compound	symmetry	system	theory	remark	result
hexagonal Nb$_{2}$PbC	P6$_{3}$/mmc	-	ML-r2SCAN meta-GGA	-	estimated band gap 0.00 eV
triclinic (H$_{3}$O)BF$_{4}$	P-1	-	ML-HSE06 hybrid DFT	-	estimated band gap 10.19 eV
hexagonal Ca$_{2}$La$_{6}$CdO$_{12}$	P6$_{3}$/mmc	(0001) slab, from the bulk band edges	ML-r2SCAN meta-GGA	-	ionization energy 4.97 eV
rhombohedral Sc$_{3}$FeO$_{6}$	R-3	-	ML-r2SCAN+rVV10	-	estimated band gap 1.82 eV
Tl2CaO2	R-3m	-	ML-r2SCAN+rVV10	-	estimated band gap 1.84 eV
triclinic B$_{44}$C$_{3}$	P1	-	ML-r2SCAN+rVV10	-	formation energy -0.06 eV/atom
tetragonal HgAl$_{2}$SiAs$_{4}$	I-4	point defect P$_\text{Si}$	ML-DD-RSH-CAM	further charges may be stable	transition level above valence band (+1/0) 1.60 eV
melt-quenched amorphous GeSbTeSe (atomic ratio Ge:Sb:Te:Se = 41:7:16:36)	-	-	ML-r2SCAN meta-GGA	a learned potential made the glass	static dielectric constant 24.3
tetragonal Ta$_{3}$Si	P4$_{2}$/n	(210) slab	ML-r2SCAN meta-GGA	-	work function 4.07 eV
WSSe monolayer (S side down)/VTe$_{2}$ interface	-	-	ML-r2SCAN+rVV10 with HSE06 band edges	this method failed a lab check	electron barrier 0.84 eV
Sr3Li3Be5Zn2In3Se16	I-4	-	ML-DD-RSH-CAM with spin-orbit coupling	-	estimated band gap 3.32 eV
RaSi6ON8	Imm2	-	ML-r2SCAN meta-GGA	-	formation energy -1.56 eV/atom
amorphous Si$_{0.6}$Hf$_{0.4}$O$_{1.71}$N$_{0.19}$/GaN insulator-semiconductor interface	-	-	ML-r2SCAN with hybrid band edges	a learned potential made the glass; this method failed a lab check	electron barrier 2.93 eV
bilayer TaNi2Te2	-	-	ML-r2SCAN+rVV10	this method failed a lab check	work of separation 0.371 J/m²
Mg$_{2}$Al$_{2}$Te$_{5}$ homobilayer	-	-	ML-r2SCAN+rVV10	this method failed a lab check	work of separation 0.227 J/m²
LaIr2 on ZnO(000-1)	-	-	ML-r2SCAN with HSE06 band edges	this method failed a lab check	electron barrier 0.05 eV
inverse perovskite Sc$_{3}$AlN	-	-	ML-r2SCAN meta-GGA	-	plasma frequency 3.11 eV
triclinic CaGe$_{2}$O$_{5}$(100)/perovskite CaSnO$_{3}$(010) heterointerface	-	-	ML-r2SCAN+rVV10 with HSE06 band edges	-	valence offset (film less substrate) -0.24 eV
cubic MgAg(100)/fluorite CaF$_{2}$(111) junction	-	-	ML-r2SCAN+rVV10	this method failed a lab check	work of separation 0.49 J/m²
rhombohedral B(11-20)/rhombohedral AlF$_{3}$(10-14) junction, lattice match 2	-	-	ML-r2SCAN+rVV10	this method failed a lab check	work of separation 1.42 J/m²
tetragonal Rb$_{2}$GeTe$_{5}$	P-42$_{1}$m	point defect La$_\text{Ge}$	ML-HSE06 hybrid DFT	further charges may be stable	transition level above valence band (+1/0) 0.54 eV
cubic Cr	Im-3m	titanium dissolved at low concentration	ML-r2SCAN meta-GGA	-	heat of solution from its element 0.39 eV
tetragonal RbSr$_{2}$Ta$_{3}$O$_{10}$	P4/mmm	-	ML-HSEsol	-	static dielectric constant 48.4
triclinic NMo$_{3}$S$_{4}$	P-1	neutral point defect V$_\text{S}$, sulfur-rich environment	ML-r2SCAN meta-GGA	-	formation energy 2.70 eV
Li(110)–WO$_{3}$(001) (monoclinic tungsten trioxide structure) interface	-	-	ML-r2SCAN+rVV10	this method failed a lab check	work of separation 2.82 J/m²
triclinic Mg$_{2}$Be$_{24}$Si$_{5}$C$_{5}$N$_{4}$	P1	-	ML-r2SCAN+rVV10	-	hole mass 0.46 m_e
rhombohedral CdCl$_{2}$(0001)/orthorhombic Ca$_{2}$Si(100) heterointerface	-	-	ML-r2SCAN+rVV10 with HSE06 band edges	-	valence offset (film less substrate) -4.71 eV
monoclinic Bi$_{4}$Lu$_{2}$S$_{9}$	C2/c	-	ML-r2SCAN+rVV10	without LO-TO splitting	highest zone-center phonon frequency 317 cm-1
monoclinic PuMnCuCl$_{7}$	Pc	-	ML-HSE06 hybrid DFT	-	estimated band gap 1.40 eV
monolayer MoSe2 on VS2	-	-	ML-r2SCAN+rVV10	-	unrelaxed work of separation 0.35 J/m²
melt-quenched amorphous Mg–Si–O–N (23.7 at.% Mg, 18.7 at.% Si, 50.7 at.% O and 6.9 at.% N)	-	-	ML-r2SCAN meta-GGA	a learned potential made the glass	formation energy -2.68 eV/atom
orthorhombic Nd$_{2}$Nb$_{3}$P$_{4}$	Pnma	(101) slab	ML-r2SCAN meta-GGA	-	work function 3.34 eV